The following values are all machine-learning estimates of the named functional's results, rather than calculations or measurements. Some random noise has been added.

Within the ML-estimated r2SCAN approximation, the dopant segregation energy for one Cr atom in an interstitial position at the Si (001) face beneath a layer of Eu (remark: an idealized interface) takes the value -2.8 eV.
For the dopant segregation energy of Pt at an interstitial site where CoSi$_{2}$ meets Ge (001) (remark: an idealized interface), ML-estimated r2SCAN yields about -2.3 eV.
The entry for substitutional Bi where Cu meets SiGe (110) (remark: an idealized interface) records the ML-estimated r2SCAN dopant segregation energy (positive if the dopant prefers the semiconductor interior to every interface site) as about -1.21 eV.
ML-estimated r2SCAN | substitutional In on the Ge site placed at the CuZn (relaxed from COD 9008814)-on-Ge (001) interface (remark: an idealized interface) | dopant segregation energy (positive if the dopant prefers the semiconductor interior to every interface site) | -0.9 eV
ML-estimated r2SCAN puts the dopant segregation energy for a single F interstitial at an interface site in the a-Y$_{2}$O$_{3}$/SiGe (001) stack (remark: an idealized interface; a learned potential made the glass) at -2.3 eV.
The ML-estimated r2SCAN value of the segregation energy (minimum dopant energy over interface sites minus its energy within the semiconductor) for interstitial Al at the boundary between Si (001) and a film of LaZn$_{4}$ (remark: an idealized interface) is -2.20 eV.
At the ML-estimated r2SCAN level, the minimum segregation energy (interface minus semiconductor interior, at the most favourable site) for the VN/Si (110) heterointerface hosting In substituting for Si (remark: an idealized interface) is -1.1 eV.
If you need the segregation energy per dopant atom for the PdH/Ge (110) interface with the C-on-Ge substitution (remark: an idealized interface), ML-estimated r2SCAN gives -0.43 eV.
For an interstitial F atom sitting between the ScAl$_{3}$ (Cu3Au type) film and the Si (110) surface (remark: an idealized interface), we find the ML-estimated r2SCAN best-site segregation energy (interface minus semiconductor interior) to be about -2.3 eV.
Here the segregation energy for substitutional Sn on the Si site at the interface that Si (111) forms with Li (bcc) (remark: an idealized interface) is given by ML-estimated r2SCAN as -1.08 eV.
Going by ML-estimated r2SCAN, the dopant segregation energy (best interface site relative to the semiconductor interior, negative if the interface is preferred) for one S atom in an interstitial position at the buried interface of W (bcc)-covered Si (111) (remark: an idealized interface) should be -2.3 eV.
This section concerns a single Sb atom replacing Si at the interface that Si (001) forms with NiGe (MnP type) (remark: an idealized interface), whose segregation energy per atom (most stable interface position minus a position inside the semiconductor) in ML-estimated r2SCAN is about -0.3 eV.
The predicted interfacial segregation energy (energy at the preferred interface site, taking the semiconductor interior as zero) for an extra Pt atom between lattice sites at the junction of a-Y$_{0.9}$Hf$_{0.1}$O$_{1.55}$ and SiGe$_{3}$ (001) (remark: an idealized interface; a learned potential made the glass), using ML-estimated r2SCAN, is -0.2 eV.
